ML-r2SCAN and r2SCAN+rVV10 predicts that K3As (P63/mmc) has a static permittivity of 11.7.
ML-PBE0 predicts that orthorhombic Na3Sr2AsO6 (Fddd) has a static permittivity of 11.5.
ML-r2SCAN and HSE06 predicts that tetragonal Ca6VO8 (I4/mmm) has a static permittivity of 17.6.
ML-r2SCAN gives K2PdH4 (I4/mmm) a static permittivity of 5.36.
ML-r2SCAN and r2SCAN+rVV10 predicts that hexagonal La3AuMgSe7 (P63) has a static permittivity of 18.9.
ML-r2SCAN gives orthorhombic Ac2H3As3O9 (Pnma) a static permittivity of 9.2.
ML-r2SCAN+U and HSE06 gives orthorhombic Mn2HF3 (C222) a static permittivity of 8.1.
ML-r2SCAN+U, with HSE06's ε∞ predicts that Ca12V6ZnPb2Se3O36 (P-1) has a static permittivity of 18.8.
ML-r2SCAN predicts that monoclinic ErB3O6 (C2/c) has a static permittivity of 8.5.
ML-HSE06 predicts that Tb(TeO3)F (P21/m) has a static permittivity of 8.7.
ML-r2SCAN+U and HSE06 gives SrLaScGeO6 (Pc) a static permittivity of 23.4.
ML-r2SCAN predicts that rhombohedral SrCaAlTaO6 (R3) has a static permittivity of 24.7.
ML-r2SCAN gives tetragonal Ba2TbTaO6 (I4/m) a static permittivity of 37.2.
ML-r2SCAN and HSE06 predicts that orthorhombic Ba2Tb4CuMnO10 (Cmmm) has a static permittivity of 23.5.
ML-r2SCANh predicts that Y2Zr6O15 (Pc) has a static permittivity of 24.5.
ML-PBE0 gives triclinic K2Na3Tb2Ta3O13 (P-1) a static permittivity of 12.7.
ML-r2SCAN gives monoclinic BaGa2Sb2O7 (C2) a static permittivity of 9.5.
ML-r2SCAN predicts that tetragonal Hf3Sn3Ir2O16 (I-4) has a static permittivity of 23.3.
ML-r2SCAN and r2SCAN+rVV10 predicts that monoclinic BaAgBiSe3 (P21/m) has a static permittivity of 31.5.
ML-HSE06 gives Li2Cu3ReO6 (C2/m) a static permittivity of 14.1.
ML-r2SCAN+U, with HSE06's ε∞ gives tetragonal strontium cobalt vanadate (I41cd) a static permittivity of 13.1.
ML-PBEsol+U predicts that orthorhombic Ba2CaO3 (Immm) has a static permittivity of 41.4.
ML-r2SCAN predicts that HfTiO4 (P2/c) has a static permittivity of 30.8.
ML-r2SCAN gives Mg3BN3 (P63/mmc) a static permittivity of 8.2.
ML-r2SCAN gives triclinic Ca(AsF6)F (P-1) a static permittivity of 5.98.
ML-r2SCAN+U and HSE06 predicts that monoclinic monocalcium ferrite (P21/c) has a static permittivity of 12.1.
ML-r2SCAN and r2SCAN+rVV10 gives Rb2K3TlBr6 (C2/m) a static permittivity of 6.50.
ML-r2SCAN gives rhombohedral YSb3(PS4)6 (R3) a static permittivity of 9.8.
ML-r2SCAN and r2SCAN+rVV10 gives Zn5Re2N8 (P-42m) a static permittivity of 12.0.
ML-r2SCAN and HSE06 gives tetragonal NiSmCuO3Cl (P4/nmm) a static permittivity of 12.9.
ML-r2SCAN predicts that CdSiP2 (Pna21) has a static permittivity of 11.8.
ML-r2SCAN gives orthorhombic Zn2GaO2(BO3) (Imma) a static permittivity of 11.6.